Machine-learning estimates, not calculations

ML-predicted HSE06 run on wurtzite GaN, nearest-neighbor pair of an extra, interstitial Ga atom and substitutional W on the Ga sublattice (remark: shallow levels aren't counted) finished: transition level for +4/+3 relative to the VBM = 0.65 eV
ML-HSE06 run on diamond cubic Si (Fd-3m), Cr at an interstitial site and the Ca-on-Si substitution on neighbouring sites finished: binding energy (positive if they attract) (Ca_Si(-2) + Cr_i(+1) → Ca_Si–Cr_i(-1)) = 1.24 eV
ML-estimated HSE06 run on wurtzite BeO, P on O's site next to interstitial H finished: binding energy (positive if they attract) (between neutral defects) = 5.94 eV
surrogate HSE06 run on monoclinic HfO2, Li on the Hf sublattice immediately neighbouring a single Sc atom replacing Hf finished: pair binding energy (Li_Hf(0) + Sc_Hf(-1) → Li_Hf–Sc_Hf(-1)) = 0.44 eV
ML-estimated HSE06 run on 3C-SiC, gold replacing a carbon atom beside an Al_Si substitution (remark: shallow levels aren't counted) finished: ε(+2/+1) above the valence band maximum = 0.04 eV
ML-HSE06 run on θ-Al2O3, complex of carbon substituting for aluminum and a V_Al vacancy finished: energy lowering upon pairing, C_Al(+1) + v_Al(-1) → C_Al–v_Al(0) = 1.38 eV
ML-HSE06 run on HfZrO4 (Pc), C substituting for O directly beside Na occupying one Zr site, an ordered alloy finished: binding energy (positive if they attract) (C_O(+2) + Na_Zr(-3) → C_O–Na_Zr(-1)) = 1.91 eV
estimated HSE06 run on beta-Ga2O3, W_Ga-Li_i pair (remark: shallow levels aren't counted) finished: +3/+2 thermodynamic level below the CBM = 2.13 eV